Rough figures, taken from calculations and perturbed at random

According to approximate HSE06, the tin–oxygen complex (Sn_In–O_i) in bixbyite In2O3 in Ia-3 has a binding energy (isolated defects minus complex) for Sn_In^• + O_i′′ → (Sn_In-O_i)′ of 1.13 eV.
According to approximate HSE06, the aluminum–scandium complex (Al_Si–Sc_Si) in 4H-SiC has a binding energy (isolated defects minus complex) for Al_Si^× + Sc_Si^× → (Al_Si-Sc_Si)^× of 0.21 eV.
At the approximate HSE06 level, Ba on Hf's site next to interstitial Cu in monoclinic HfO2 in P21/c shows a binding energy (isolated defects minus complex) for Ba_Hf′′ + Cu_i′ → (Ba_Hf-Cu_i)′′′ of 0.27 eV.
According to approximate HSE06, the hafnium–lithium complex (Hf_In–Li_Zn) in InGaZnO4 in P2/m (ordered alloy) has a binding energy (isolated defects minus complex) for neutral defects of 2.77 eV.
At the approximate r²SCAN level, O migration by the interstitial mechanism in BN in F-43m (zinc-blende, charge 0) shows a migration barrier in all three dimensions of 1.93 eV.
At the approximate HSE06 level, the magnesium–vacancy complex (Mg_Si–V_N) in β-Si3N4 shows a binding energy (isolated defects minus complex) for Mg_Si′′ + V_N^× → (Mg_Si-V_N)′′ of 1.63 eV.
According to approximate HSE06, diffusion of interstitial tin in θ-Al2O3 in C2/m (q=+4) (remark: r2SCAN's barrier changed by +0.51 eV from the smaller supercell to the larger, so it may not be converged in the cell's size; In r2SCAN a form with the displaced host atom further from the guest, or the host further rearranged, lies up to 0.4 eV below the lowest compact form; The r2SCAN search in 100 sites also met a path whose top is at only about 1.6 eV) has a ΔEm ([0 0 1] direction) of 2.59 eV.
At the approximate r²SCAN level, Ta migration by the interstitial mechanism in Si in Fd-3m (diamond-cubic, charge 0, unpaired electrons: 1) (remark: If the spin changes on the way, to 3 unpaired electrons, the barrier in r2SCAN could be as low as 2.43 eV; If the spin changes on the way, to 3 unpaired electrons, the barrier in HSE06 could be as low as 2.36 eV) shows a migration barrier in all three dimensions of 2.07 eV.
According to approximate HSE06, the phosphorus–vacancy complex (P_Si–V_Si) in zircon-type ZrSiO4 (remark: the host may rearrange around P_Si–v_Si(+2); P_Si–v_Si(+1) can rearrange into a lower defect; the host may rearrange around P_Si–v_Si(+1); P_Si–v_Si can rearrange into a lower defect; a lower state of P_Si–v_Si(+2) may be missing) has an E(+2/+1) - E_VBM of 1.05 eV.
According to approximate HSE06, C on O's site next to interstitial F in alpha-quartz SiO2 in P3221 (remark: C_O–F_i(+3) can rearrange into a lower defect; C_O–F_i(+3) may not be converged; C_O–F_i can rearrange into a lower defect; the host may rearrange around C_O–F_i(+3); F_i(+1) can rearrange into a lower defect; F_i can rearrange into a lower defect) has a binding energy (isolated defects minus complex) for EF at the VBM of 4.06 eV.
At the approximate HSE06 level, the magnesium–vacancy pair (Mg_C–V_C) in C in Fd-3m (remark: Mg_C–v_C(-3) may not be converged) shows an E(-2/-3) - E_VBM of 4.98 eV.
At the approximate HSE06 level, Ge on Ga's site next to Mg on Ga's site in wurtzite GaN in P63mc shows a binding energy (isolated defects minus complex) for neutral defects of 3.24 eV.
At the approximate HSE06 level, Al on Ga's site next to Fe on Ga's site in beta-Ga2O3 in C2/m shows an E(+1/0) - E_VBM of 1.22 eV.
At the approximate HSE06 level, the calcium–nitrogen complex (Ca_Y–N_O) in bixbyite Y2O3 shows a binding energy (isolated defects minus complex) for neutral defects of 1.53 eV.
At the approximate HSE06 level, the strontium–vacancy complex (Sr_La–V_La) in rhombohedral perovskite LaAlO3 shows a binding energy (isolated defects minus complex) for Sr_La′ + V_La′′′ → (Sr_La-V_La)′′′′ of -0.36 eV.
At the approximate r²SCAN level, vanadium migration by the vacancy mechanism in Ta in Im-3m (bcc, on Ta's site, paired with a vacancy of Ta) shows a migration barrier in all three dimensions of 0.79 eV.